| crystal | space group | case | theory | remark | result |
|---|---|---|---|---|---|
| Nb1 O22 Sr2 Ta3 V4 | P-1 | calculated at 300 K | ML-r²SCAN | - | isotopically pure lattice thermal conductivity 1.5 W/(m K) |
| Ge1 S2 Y3(103) slab | Immm | - | ML-r2SCAN+rVV10 | - | surface energy 0.9 J/m2 |
| Ba4Mn3Mo2O15 | R-3m | - | ML-r2SCAN+U | - | mean electron effective mass 4 m_e |
| glassy Si0.38C0.33H0.22O0.07 (ρ = 2.064 g/cm³) | - | - | ML-r²SCAN | a learned potential made the glass | static dielectric constant 6.9 |
| amorphous Al61Si39 oxynitride with 21% N | - | - | an ML model of a learned potential | - | density 2.8 g/cm³ |
| As1 La1 Se3 | P21/m | - | ML-r2SCAN+rVV10 | without LO-TO splitting | highest zone-center phonon frequency 244 cm-1 |
| Ge2 Mg1 Mo2 | P4/mbm | - | ML-r²SCAN | - | plasma frequency 1.8 eV |
| Bi2 Cl1 Er1 O4 | P4/mmm | - | ML-r²SCAN | - | electronic permittivity 5.1 |
| TiTe2(0001)/rhombohedral InSe(0001) | - | - | ML-r2SCAN+rVV10 with HSE06 band edges | this method failed a lab check | electron barrier 0.4 eV |
| glassy germanium aluminum oxynitride (Al/(Ge+Al) = 0.09, N/(N+O) = 0.22) | - | - | ML-r²SCAN | a learned potential made the glass | formation energy -1.8 eV/atom |
| RbYCu2Be2S6 | P1 | - | ML-HSE06 | - | electronic permittivity 5.4 |
| Au1 Fe9 Ga3 Ge5 La8 | R-3m | - | ML-r²SCAN | - | bulk modulus 74 GPa |